Machine-learning estimates, not calculations

{"formula": "ceria (CeO2)", "case": "Y_Ce-Be_i pair", "xc": "ML-HSE06", "remark": "shallow levels aren't counted", "transition level below conduction band (+2/+1) [eV]": 3.11}
{"formula": "beta-Ga2O3", "case": "single Mo atom replacing Ga next to Mo on the Ga sublattice", "xc": "ML-HSE06", "binding energy (attraction positive) for Mo_Ga(+1) + Mo_Ga(+1) → Mo_Ga–Mo_Ga(+2) [eV]": -0.3}
{"formula": "tetragonal SrTiO3", "sg": "I4/mcm", "case": "complex of a Li atom at an interstitial site and a Ni interstitial", "xc": "surrogate HSE06", "reaction energy gain for Li_i(+1) + Ni_i(+1) → Li_i–Ni_i(+2) [eV]": -0.05}
{"formula": "4H-SiC", "sg": "P63mc", "case": "complex of a single S atom replacing C and one F atom in place of a host C atom at nearest-neighbour separation", "xc": "ML-HSE06", "remark": "shallow levels aren't counted", "transition level above valence band (+2/+1) [eV]": 2.04}
{"formula": "bixbyite In2O3", "case": "Sn at a site normally held by In and Be substituting for In on neighbouring sites", "xc": "ML-HSE06", "binding energy evaluated at the conduction band's bottom [eV]": 0.43}
{"formula": "theta-Al2O3", "sg": "C2/m", "case": "one Co atom in an interstitial position next to an interstitial Al atom", "xc": "ML-HSE06", "remark": "shallow levels aren't counted", "transition level above valence band (+5/+4) [eV]": 1.46}
{"formula": "cubic ZnTe", "case": "La on Zn's site next to N on Te's site", "xc": "estimated HSE06", "charge-neutral pair binding energy [eV]": 3.09}
{"formula": "cubic BAs", "case": "Cl interstitial beside interstitial Cl", "xc": "ML-HSE06", "association energy for Cl_i(0) + Cl_i(+1) → Cl_i–Cl_i(+1) [eV]": 1.11}
{"formula": "TiN", "case": "vacancy-assisted Be on Ti sites (with V_Ti), rock-salt", "xc": "ML-r2SCAN", "kinetic barrier to long-range diffusion [eV]": 3.06}
{"formula": "monoclinic HfO2", "case": "1NN complex of a single Ni interstitial with Y at a site normally held by Hf", "xc": "ML-HSE06", "binding energy for Y_Hf(-1) + Ni_i(-1) → Y_Hf–Ni_i(-2) [eV]": 0.06}
{"formula": "zincblende boron nitride", "case": "B-site Si next to an interstitial vanadium atom", "xc": "ML-predicted HSE06", "remark": "shallow levels aren't counted", "(−/2−) double acceptor level above the valence band [eV]": 5.64}
{"formula": "GeO2", "sg": "P3121", "case": "C_O bound to a nearest-neighbour O vacancy in the 0 charge state, α-quartz", "xc": "ML-predicted r2SCAN", "activation energy for migration [eV]": 3.09}
{"formula": "wurtzite AlN", "case": "Y-on-Al substitution immediately neighbouring In occupying one Al site", "xc": "ML-estimated HSE06", "binding energy (positive if they attract) (In_Al(0) + Y_Al(+1) → In_Al–Y_Al(+1)) [eV]": -0.07}
{"formula": "wurtzite ZnO", "case": "Li atom occupying a Zn site paired with substitutional Re on the Zn sublattice", "xc": "surrogate HSE06", "binding energy (positive if they attract) (Li_Zn(-1) + Re_Zn(+2) → Li_Zn–Re_Zn(+1)) [eV]": 1.04}
{"formula": "cubic CaF2", "case": "N_F-V_Ca complex", "xc": "ML-predicted HSE06", "remark": "shallow levels aren't counted", "energy of the -1/-2 transition above the valence band top [eV]": 4.58}
{"formula": "bixbyite Y2O3", "case": "Zn on Y's site next to interstitial H", "xc": "ML-estimated HSE06", "remark": "shallow levels aren't counted", "+2/+1 thermodynamic level (from VBM) [eV]": 0.57}
{"formula": "CuAu-I ordered InGaAs2", "case": "Nb on Ga's site next to Y on In's site, an ordered alloy", "xc": "estimated HSE06", "binding energy of the 0 complex [eV]": 0.09}
{"formula": "C", "sg": "Fd-3m", "case": "aluminum replacing a carbon atom next to fluorine on the carbon site", "xc": "surrogate HSE06", "remark": "shallow levels aren't counted", "+1/0 thermodynamic level (from VBM) [eV]": 1.83}
{"formula": "wurtzite GaN", "case": "substitutional Cd on the Ga sublattice diffusing with a Ga vacancy in the -4 charge state", "xc": "ML-HSE06", "energy barrier for diffusion (excluding formation) [eV]": 2.25}
{"formula": "CoSi2", "case": "O(Co) diffusing via V(Co), fluorite-type", "xc": "ML-r2SCAN", "activation energy for migration [eV]": 3.09}
{"formula": "monoclinic ZrO2", "sg": "P21/c", "case": "As in place of one Zr atom next to a Sr_Zr substitution", "xc": "ML-estimated HSE06", "binding energy (positive if they attract) (As_Zr(+1) + Sr_Zr(0) → As_Zr–Sr_Zr(+1)) [eV]": 0.98}
{"formula": "zinc-blende InP", "sg": "F-43m", "case": "C substituting for P and the Be_In substitutional defect side by side", "xc": "estimated HSE06", "energy gain upon Be_In(-1) + C_P(-1) + 4 h⁺ → Be_In–C_P(+2) [eV]": 0.4}
{"formula": "alpha-quartz SiO2", "sg": "P3221", "case": "nearest-neighbor pair of a fluorine interstitial and substitutional antimony on the silicon sublattice", "xc": "ML-HSE06", "remark": "shallow levels aren't counted", "+1/0 level below the conduction band minimum [eV]": 7.45}
{"formula": "rutile SnO2", "case": "zinc on the tin site beside substitutional iodine on the oxygen sublattice", "xc": "ML-predicted HSE06", "remark": "shallow levels aren't counted", "ε(+1/0) − E_V [eV]": 1.46}
{"formula": "hafnon, HfSiO4", "case": "complex of Y replacing a Hf atom and the Si vacancy", "xc": "ML-predicted HSE06", "complex binding energy for total charge -5 [eV]": -1.14}
{"formula": "MgO", "sg": "Fm-3m", "case": "nearest-neighbour pair of Br substituting for O and a vacancy on the O sublattice", "xc": "estimated HSE06", "binding energy associated with Br_O(+1) + v_O(+1) → Br_O–v_O(+2) [eV]": -0.01}
{"formula": "zinc-blende CdTe", "sg": "F-43m", "case": "Nb at a site normally held by Cd as a nearest neighbour of an empty Te lattice site", "xc": "ML-estimated HSE06", "stabilization energy of the pair in Nb_Cd(0) + v_Te(+2) → Nb_Cd–v_Te(+2) [eV]": 0.25}
{"formula": "zinc-blende AlAs", "case": "interstitial S atom with charge +2", "xc": "ML-predicted r2SCAN", "migration barrier [eV]": 1.33}
{"formula": "zinc-blende SiGe", "sg": "F-43m", "case": "vacancy of Si next to interstitial Na, an ordered alloy", "xc": "estimated HSE06", "remark": "shallow levels aren't counted", "E(-1/-2) − E_VBM [eV]": 0.69}
{"formula": "C54 TiSi2", "case": "N substituting Ti and migrating via a Ti vacancy", "xc": "surrogate r2SCAN", "migration enthalpy [eV]": 4.05}
{"formula": "hexagonal La2O3", "case": "Be_La-F_O pair", "xc": "ML-predicted HSE06", "reaction energy gain for Be_La(-1) + F_O(-1) → Be_La–F_O(-2) [eV]": 0.76}
{"formula": "orthorhombic Si2N2O", "case": "one O atom in an interstitial position as a nearest neighbour of an extra Fe atom between lattice sites", "xc": "surrogate HSE06", "binding energy (positive if they attract) (Fermi level at mid-gap) [eV]": 2.57}